# ML estimates for real and hypothetical materials

Formula & Space group & System & Method & Remark & Result \\
\hline
monoclinic CdAcO2At & P2_1/m & - & ML-r²SCAN+rVV10 & - & distance to the next valence band 0.05 eV \\
cubic Zn4I3Hg & P-43m & - & ML-DFT (r2SCAN) & - & highest polar longitudinal frequency 187 cm-1 \\
AlGaN2(100) [Pmc2_1] [wurtzite (11-20)] deposited on Bi2O2Se(101) [I4/mmm], fit 2 & - & - & ML-r²SCAN+rVV10 & - & shortest distance across 1.8 Å \\
Ca2Ni3RuSi4 & P-4m2 & - & ML-DFT (r2SCAN) & - & longitudinal sound speed 6.5 km/s \\
tetragonal RhLa3Sr & P4_2 & - & ML-DFT (r2SCAN) & - & interband ε2 (5 eV) 4.1 \\
monoclinic NiBi2S4 & P2_1/c & - & ML-r²SCAN+rVV10 and r²SCAN & - & strongest infrared line's intensity 566 km/mol \\
triclinic C13H13BrN2O4 & P-1 & - & ML-r²SCAN+rVV10 shifted to the HSE06 gap & - & onset of direct absorption at 1 per μm 3.4 eV \\
hexagonal GeW3O6 & P6_3/mcm & - & ML-DFT (r2SCAN) & - & interband ε2 (0.5 eV) 5 \\
monoclinic MoLiKCl6 & Cc & - & ML-r²SCAN+U+rVV10 & - & bulk over shear modulus 2.1 \\
orthorhombic BiIn7 & Pnnm & - & ML-r²SCAN+rVV10 & - & permittivity at 633 nm (ε2) 22 \\
WO(MoO4) & P212121 & - & ML-r²SCAN+U & - & universal anisotropy index 1.0 \\
orthorhombic HfMnBa2Se5 & Cmc2_1 & - & ML-r²SCAN+rVV10 shifted to the HSE06 gap & - & refractive index at 589 nm 2.9 \\
rhombohedral W2Ag3Na3S6F6 & R-3 & Ta-on-W substitution (TaW) & ML-r²SCAN with HSE06 band edges & further charges may be stable & transition level below conduction band (0/-1) 1.9 eV \\
Re2GaGe3 & Amm2 & - & ML-DFT (r2SCAN) & - & lowest plasmon 20 eV \\
monoclinic NiAgF3 & Cc & - & ML-DFT (r2SCAN) & - & distance to the next valence band of its spin 0.00 eV \\
rhombohedral Al6InAg2Ca3 & R-3m & - & ML-DFT (r2SCAN) & - & elastic constant (C12) 36 GPa \\
RbTa(PO4)2 & C2/m & (101) surface, from the bulk band edges & ML-hybrid DFT (HSE06) & - & electron affinity 3.9 eV \\
U3Pa3Co2S2 & R-3c & - & ML-DFT (r2SCAN) & - & Young's modulus 155 GPa \\
cubic Zn11Ag2 & Pm-3 & - & ML-DFT (r2SCAN) & - & mean interband ε2 from 800 to 2500 nm 61 \\
tetragonal Pt6HgFeNbBa & P4/mmm & - & ML-DFT (r2SCAN) & - & mean interband ε2 from 800 to 2500 nm 34 \\
monoclinic C2H12FN6O3P & Cm & - & ML-DFT (r2SCAN) & - & Young's modulus 18 GPa \\
monoclinic CoBaNa2F6 & P2_1/c & - & ML-r²SCAN+U & - & magnetisation 0.22 T \\
trigonal VAlAgF6 & P312 & (11-22) surface plane & ML-r²SCAN+U & - & estimated gap at face 1.7 eV \\
monoclinic WTeO6 & P2_1/c & - & ML-r²SCAN + spin-orbit coupling & - & r2SCAN gap with the coupling 2.3 eV \\